Estimates for ideal, clean interfaces

Calculations on CuMnAs (001) grown on Sr2Nb5O9 (001) with estimated r2SCAN+rVV10 yield a work of separation of 1.35 J/m². With estimated r2SCAN+rVV10, we obtain for FeAl3Si2 (100) grown on TbTe (100) a work of separation of 1.1 J/m². Calculations on TaIrTe4 (001) grown on AuSn4 (001) with estimated r2SCAN+rVV10 yield a work of separation of 0.51 J/m². With estimated r2SCAN+rVV10, we obtain for YPt3 (100) grown on Mg (0001) a work of separation of 4.14 J/m². With estimated r2SCAN+rVV10, we obtain for TiRe (111) grown on ZnGeN2 (010) (remark: this method failed a lab check: work of separation) a work of separation of 3.68 J/m². With estimated r2SCAN+rVV10, we obtain for C2/m Ga2O3(100) on Pa-3 RuSe2(100) a work of separation of 0.48 J/m². With estimated r2SCAN+rVV10, we obtain for V3Sn (100) grown on PdHg (101) a work of separation of 2.49 J/m². Calculations on VN (100) grown on Ir3Si4 (100) with estimated r2SCAN+rVV10 yield a work of separation of 1.83 J/m². Calculations on LuS (100) grown on PdGe (011) with estimated r2SCAN+rVV10 yield a work of separation of 1.77 J/m². With estimated r2SCAN+rVV10, we obtain for Zr(0001) on LaB6(111) (calcium hexaboride structure) (remark: this method has passed no lab check, and failed one on pairs that react) a work of separation of 3.04 J/m². With estimated r2SCAN+rVV10, we obtain for PtGe (001) grown on Zr2InN (0001) a work of separation of 3.78 J/m². With estimated r2SCAN+rVV10, we obtain for CoSi2 (111) grown on Ti2O (0001) a work of separation of 4.46 J/m². With estimated r2SCAN+rVV10, we obtain for Li(110) on Li2CO3(001) (zabuyelite structure) (remark: this method failed a lab check: a work of adhesion's change between two substrates) a work of separation of 0.59 J/m². Calculations on I4/mmm Ba2ZrS4(001) on I-42d ZnSnAs2(110) with estimated r2SCAN+rVV10 yield a work of separation of 0.46 J/m². Calculations on V3Si (100) grown on Mn2Au (103) with estimated r2SCAN+rVV10 yield a work of separation of 3.32 J/m². With estimated r2SCAN+rVV10, we obtain for Be (0001) grown on CuInSe2 (101) (remark: this method failed a lab check: work of separation) a work of separation of 1.03 J/m².